Neural-network predictions for materials that may not exist (not simulated directly):

ML-DFT (r2SCAN) run on VAl₅ [Pmma] finished: ρλ along the worst axis = 33.8 ×10⁻¹⁶ Ω m²
ML-DFT (r2SCAN) run on CaNi3Ga2 [P63/mmc] finished: ρλ along the worst axis = 25.6 ×10⁻¹⁶ Ω m²
ML-DFT (r2SCAN) run on Y6CoCu2 [Immm] finished: ρλ along the worst axis = 46.4 ×10⁻¹⁶ Ω m²
ML-DFT (r2SCAN) run on Re₂Zr₃TiAs₆ [Cmmm] finished: ρλ along the worst axis = 26.9 ×10⁻¹⁶ Ω m²
ML-DFT (r2SCAN) run on SrY₂As₂C [P4/mmm] finished: ρλ along the worst axis = 86 ×10⁻¹⁶ Ω m²
ML-DFT (r2SCAN) run on ThCo₃SnBiPd [Pmmn] finished: ρλ along the worst axis = 43.3 ×10⁻¹⁶ Ω m²
ML-DFT (r2SCAN) run on Ni2PtIr3 [C2/c] finished: ρλ along the worst axis = 11.0 ×10⁻¹⁶ Ω m²
ML-DFT (r2SCAN) run on ScCu5Al7 [Imm2] finished: ρλ along the worst axis = 20.5 ×10⁻¹⁶ Ω m²
ML-DFT (r2SCAN) run on Sr₄MnZn₁₄Ga₂Pd₇ [P6̄2m] finished: ρλ along the worst axis = 32.4 ×10⁻¹⁶ Ω m²
ML-DFT (r2SCAN) run on La₈RhAg₅ [I4̄] finished: ρλ along the worst axis = 38.1 ×10⁻¹⁶ Ω m²
ML-DFT (r2SCAN) run on InGa₁₄Bi [Amm2] finished: ρλ along the worst axis = 13.7 ×10⁻¹⁶ Ω m²
ML-DFT (r2SCAN) run on La₃Zn₂Ga₂ [Pbcm] finished: ρλ along the worst axis = 59 ×10⁻¹⁶ Ω m²
ML-DFT (r2SCAN) run on NiScSi [P4/nmm] finished: ρλ along the worst axis = 18.4 ×10⁻¹⁶ Ω m²
ML-DFT (r2SCAN) run on AgRu₉Pt₃Rh₇ [C2/m] finished: ρλ along the worst axis = 14.3 ×10⁻¹⁶ Ω m²
ML-DFT (r2SCAN) run on SmPtGe [Pnma] finished: ρλ along the worst axis = 24.3 ×10⁻¹⁶ Ω m²
ML-DFT (r2SCAN) run on Zr₂Ta₄Ni₆Al [R3̄m] finished: ρλ along the worst axis = 19.2 ×10⁻¹⁶ Ω m²
ML-DFT (r2SCAN) run on Sr3Ta2NbMoRu2 [Pmmn] finished: ρλ along the worst axis = 94 ×10⁻¹⁶ Ω m²
ML-DFT (r2SCAN) run on PdPt6In8 [R-3] finished: ρλ along the worst axis = 18.7 ×10⁻¹⁶ Ω m²
ML-DFT (r2SCAN) run on Al₆Mg₈Si [I4̄2m] finished: ρλ along the worst axis = 17.5 ×10⁻¹⁶ Ω m²
ML-DFT (r2SCAN) run on AgPdBr₂F₄ [P3̄m1] finished: ρλ along the worst axis = 162 ×10⁻¹⁶ Ω m²
ML-DFT (r2SCAN) run on Ta3Ru2 [C2/c] finished: ρλ along the worst axis = 22.7 ×10⁻¹⁶ Ω m²
ML-r2SCAN+rVV10 run on TaTeS [Fmm2] finished: ρλ along the worst axis = 188 ×10⁻¹⁶ Ω m²
ML-DFT (r2SCAN) run on Y6NiSe3S2 [C2/m] finished: ρλ along the worst axis = 51 ×10⁻¹⁶ Ω m²
ML-DFT (r2SCAN) run on ScInSi [Pnma] finished: ρλ along the worst axis = 33.9 ×10⁻¹⁶ Ω m²